Estimates for ideal, clean interfaces

Crystal & Functional & Remark & Interfacial work of separation [J/m^2] \\
\hline
Ba₃V₂O₈(011̄2) with an YScO₃(001) overlayer & surrogate r2SCAN+rVV10 & - & 1.47 \\
Er₂O₂Se(0001) with a NbAs₂(001) overlayer & surrogate r2SCAN+rVV10 & this method failed a lab check: work of separation & 1.7 \\
AgAlSe₂(101) with an Ir(100) overlayer & surrogate r2SCAN+rVV10 & this method failed a lab check: work of separation & 2.41 \\
Y₅Ge₃(0001) with a CuAl₂(110) overlayer & surrogate r2SCAN+rVV10 & - & 2.81 \\
Ca₂PI(0001) with a GaSb(111)A overlayer & surrogate r2SCAN+rVV10 & - & 0.51 \\
BaCu₂O₂(001) with a Mo₂B(001) overlayer & surrogate r2SCAN+rVV10 & this method failed a lab check: work of separation & 2.27 \\
I4/mcm Ir3Si(001) on Im-3m W(100) & surrogate r2SCAN+rVV10 & - & 6.52 \\
Mg₂PN₃(100) with a trigonal La₂O₃(011̄1) overlayer & surrogate r2SCAN+rVV10 & - & 1.78 \\
Cu₂CdSnTe₄(001) with a Sr₄P₂O(101) overlayer & surrogate r2SCAN+rVV10 & - & 0.95 \\
TiAl(001) with a PdTe(101̄0) overlayer & surrogate r2SCAN+rVV10 & - & 3.21 \\
Ni(001) on LaInO3(010) (orthorhombic perovskite structure) & surrogate r2SCAN+rVV10 & this method failed a lab check: a work of adhesion's change between two substrates & 2.49 \\
Pm-3m VIr3(111) on Pnma CaSc2O4(100) & surrogate r2SCAN+rVV10 & this method failed a lab check: work of separation & 0.94 \\
CaI₂(0001) with a BaMoO₃(100) overlayer & surrogate r2SCAN+rVV10 & this method failed a lab check: work of separation & 0.48 \\
AgGaS₂(101) with a Cu₃TaTe₄(100) overlayer & surrogate r2SCAN+rVV10 & - & 0.63 \\
CaSO₄(010) with a Mo₃Ge(100) overlayer & surrogate r2SCAN+rVV10 & this method failed a lab check: work of separation & 0.71 \\
Li₃N(101̄0) with a CsAu(110) overlayer & surrogate r2SCAN+rVV10 & - & 0.44 \\
R-3m RbLaO2(0001) on Fm-3m SnTe(100) & surrogate r2SCAN+rVV10 & - & 0.24 \\
PbI₂(0001) with a hexagonal MoS₂(0001) overlayer & surrogate r2SCAN+rVV10 & - & 0.22 \\
NbPd₃(112) with a RuAl(111) overlayer & surrogate r2SCAN+rVV10 & - & 4.25 \\
Fm-3m Co(100) on P-421c Pd4Se(001) & surrogate r2SCAN+rVV10 & - & 3.37 \\
Fm-3m ScS(100) on Pm-3m TmIn3(110) & surrogate r2SCAN+rVV10 & - & 1 \\
hexagonal CdS(112̄0) with a CsBr(110) overlayer & surrogate r2SCAN+rVV10 & - & 0.29 \\
SnS(100) with a Ta(100) overlayer & surrogate r2SCAN+rVV10 & this method failed a lab check: work of separation & 2.88 \\
TiPtGe(100) with a Pt(111) overlayer & surrogate r2SCAN+rVV10 & this method failed a lab check: work of separation & 4.01 \\
CaO₂H₂(0001) with a LiGa(111) overlayer & surrogate r2SCAN+rVV10 & this method failed a lab check: work of separation & 0.65 \\
MnAl(201) with a NbPd₃(001) overlayer & surrogate r2SCAN+rVV10 & - & 4.02 \\
ScSb(100) with an Ag(110) overlayer & surrogate r2SCAN+rVV10 & - & 1.34 \\
VNi₃(112) with an YB₆(111) overlayer & surrogate r2SCAN+rVV10 & - & 3.48 \\
ScPd₃(100) with an YbHg(100) overlayer & surrogate r2SCAN+rVV10 & - & 3.18 \\
Sr₂GeSe₄(010) with a cubic GeTe(110) overlayer & surrogate r2SCAN+rVV10 & - & 0.46 \\
Fd-3m YRh2(111) on R-3 ScCl3(0001) & surrogate r2SCAN+rVV10 & this method failed a lab check: work of separation & 0.87 \\
YGa₂(0001) with an YNi₂(100) overlayer & surrogate r2SCAN+rVV10 & - & 3.04 \\